This document contains no calculations or measurements, only machine-learned estimates of what each named method would give. Some random noise has been added.

Within ML-predicted hybrid DFT (HSE06), the pairing energy for neutral pair from neutral constituents (energy released on pairing) for H on P's site next to interstitial O in zinc-blende InP (F-43m) comes to 2.1 eV.
The pair binding energy for neutral pair from neutral constituents (isolated defects minus complex) obtained with ML-predicted hybrid DFT (HSE06) for a vacancy of Ge next to interstitial Au in alpha-quartz GeO2 (P3121) is about 5.7 eV.
What does ML-predicted hybrid DFT (HSE06) give for the pair binding energy for neutral defects (energy cost of separating the pair) of B$_{\mathrm{i}}$-As$_{\mathrm{Ga}}$ in beta-Ga$_{2}$O$_{3}$ (C2/m)? 0.7 eV.
ML-predicted hybrid DFT (HSE06) | the Cr(In)–S(As) complex in CuAu-type GaInAs₂ (atomically ordered alloy) | pairing energy for neutral pair from neutral constituents (energy cost of separating the pair) | about 0.6 eV
Method: ML-predicted hybrid DFT (HSE06); property: pairing energy (positive means attraction) for neutral defects; structure: a Mn–Pt defect pair (Mn<sub>i</sub>–Pt<sub>i</sub>) in rutile (titanium(IV) oxide); value: -0.27 eV.
In ML-predicted hybrid DFT (HSE06), the pair binding energy for neutral pair from neutral constituents (positive if bound) associated with interstitial vanadium adjacent to a substitutional Ge impurity at the Ti site in anatase titanium dioxide is 0.9 eV.
